Estimated by a model fitted to DFT

zinc-blende ZnS (F-43m), P on the S site next to interstitial Cr | ML-estimated HSE06 (remark: shallow levels aren't counted) | (0/-1) level measured from the valence band maximum: 2.78 eV
α-Al2O3, 1NN complex of Te substituting for O with Be at an interstitial site | surrogate HSE06 (remark: shallow levels aren't counted) | +5/+4 thermodynamic level (from VBM): 0.12 eV
beta-Si3N4, first-neighbour pair formed by substitutional Na on the Si site and an extra H atom between lattice sites | estimated HSE06 (remark: shallow levels aren't counted) | (0/-1) level measured from the valence band maximum: 1.44 eV
cubic In2O3, S in place of one O atom beside Al in place of one In atom | estimated HSE06 (remark: shallow levels aren't counted) | ε(+4/+2) referenced to the valence band edge: 1.01 eV
In0.5Ga0.5As, with In and Ga in alternate (001) planes (the real alloy is mostly random), interstitial Cl next to interstitial N | ML-predicted HSE06 (remark: shallow levels aren't counted) | +1/0 level relative to the VBM: 0 eV
orthorhombic Si2N2O, Cl-on-N substitution in the first coordination shell of N at an interstitial site | ML-predicted HSE06 (remark: shallow levels aren't counted) | transition level above valence band (-1/-2): 5.14 eV
monoclinic ZrO2, Ag on Zr's site next to W on Zr's site | surrogate HSE06 (remark: shallow levels aren't counted) | ε(+1/0) − E_V: 1.27 eV
4H-SiC, As at a C site paired with an extra, interstitial Cr atom | ML-estimated HSE06 (remark: shallow levels aren't counted) | transition level above valence band (+1/0): 2.53 eV
hexagonal GaN, In on Ga's site next to Si on N's site | ML-HSE06 (remark: shallow levels aren't counted) | energy of the +5/+3 transition above the valence band top: 0.17 eV
crystalline InGaZnO4, with Ga and Zn ordered in rows, nearest-neighbor pair of a V_In vacancy and sulfur on the oxygen site | ML-HSE06 (remark: shallow levels aren't counted) | ε(0/-1) − E_V: 2.11 eV
molybdenite (MoS2) (P63/mmc), nearest-neighbor pair of a V_Mo vacancy and a silver atom occupying a molybdenum site | ML-estimated HSE06 (remark: shallow levels aren't counted) | transition level above valence band (-1/-2): 0.79 eV
Hf0.5Zr0.5O2 in hafnia's polar orthorhombic form, with Hf and Zr in alternate (001) planes, first-neighbour pair formed by a single Zr vacancy and Zn occupying one Hf site | estimated HSE06 (remark: shallow levels aren't counted) | E(-3/-4) − E_VBM: 2.13 eV
wurtzite AlN (P63mc), Hf substituting for Al paired with an extra Cr atom between lattice sites at nearest-neighbour distance | estimated HSE06 (remark: shallow levels aren't counted) | energy of the +2/+1 transition above the valence band top: 2.94 eV
tetragonal rutile SnO2, nearest-neighbour pair of one Ti atom in place of a host Sn atom and one N atom in an interstitial position | ML-estimated HSE06 (remark: shallow levels aren't counted) | transition level above valence band (+3/+2): 0.6 eV
quartz-type GeO2, nearest-neighbor pair of a Sc atom occupying a Ge site and Hf substituting for Ge | ML-HSE06 (remark: shallow levels aren't counted) | E(+1/0) − E_VBM: 1.11 eV
bulk hexagonal BN, Hf on B's site next to Si on B's site | surrogate HSE06 (remark: shallow levels aren't counted) | E(+2/+1) − E_VBM: 2.33 eV
wurtzite ZnO, zirconium atom occupying a zinc site next to interstitial chromium | estimated HSE06 (remark: shallow levels aren't counted) | transition level above valence band (+2/+1): 2.44 eV
diamond cubic Si (Fd-3m), aluminum substituting for silicon paired with a missing silicon atom | surrogate HSE06 (remark: shallow levels aren't counted) | transition level above valence band (+1/0): 0.21 eV
β-Ga2O3 (C2/m), complex of Mo replacing a Ga atom and a C interstitial | surrogate HSE06 (remark: shallow levels aren't counted) | +4/+3 level relative to the VBM: 1.41 eV
tetragonal SrTiO3, Ga_Sr substitutional defect adjacent to O at a site normally held by Sr | ML-HSE06 (remark: shallow levels aren't counted) | transition level above valence band (-1/-3): 3.11 eV
zinc-blende AlAs, nearest-neighbour configuration of a single Al vacancy and a single Nb atom replacing Al | surrogate HSE06 (remark: shallow levels aren't counted) | transition level above valence band (+1/0): 0.47 eV
monoclinic HfO2 (P21/c), W on Hf's site next to interstitial vanadium (V, which isn't a vacancy) | ML-estimated hybrid DFT (HSE06) (remark: shallow levels aren't counted) | (+1/0) level relative to the valence band maximum: 3.93 eV
MgO (Fm-3m), Al_Mg-Ge_Mg pair | estimated HSE06 (remark: shallow levels aren't counted) | transition level for +3/+1 relative to the VBM: 3.88 eV
rhombohedral LaAlO3, O_La substitutional defect and the Ge_La substitutional defect side by side | ML-predicted HSE06 (remark: shallow levels aren't counted) | -4/-5 level, VBM-referenced: 4.76 eV
3C-GaP, Ba_Ga-O_P complex | ML-estimated HSE06 (remark: shallow levels aren't counted) | energy of the 0/-1 transition above the valence band top: 1.83 eV
cubic Y2O3 (Ia-3), Na occupying one Y site adjacent to Ga occupying one Y site | ML-estimated HSE06 (remark: shallow levels aren't counted) | +1/0 level relative to the VBM: 0.63 eV
bulk 2H-WSe2, N-on-Se substitution and Sc on the W sublattice on neighbouring sites | ML-predicted HSE06 (remark: shallow levels aren't counted) | ε(0/-1) referenced to the valence band edge: 0.42 eV
rutile TiO2, Sc occupying one Ti site directly beside substitutional F on the O site | ML-HSE06 (remark: shallow levels aren't counted) | ε(0/-1) referenced to the valence band edge: 3.12 eV
ZrSiO4 (I41/amd), potassium in place of one zirconium atom paired with nitrogen on the oxygen site | ML-predicted HSE06 (remark: shallow levels aren't counted) | transition level for -2/-3 relative to the VBM: 2.97 eV
ceria (CeO2) (Fm-3m), complex of gallium in place of one cerium atom and niobium on the cerium site | ML-estimated HSE06 (remark: shallow levels aren't counted) | ε(+1/0) above the valence band maximum: 0.73 eV
diamond, complex of an extra Mn atom between lattice sites and S substituting for C at nearest-neighbour separation | ML-HSE06 (remark: shallow levels aren't counted) | transition level for +1/0 relative to the VBM: 3.43 eV
quartz (SiO2) (P3221), Li_Si-Re_Si pair | ML-estimated HSE06 (remark: shallow levels aren't counted) | position of the +1/0 level above the VBM: 1.85 eV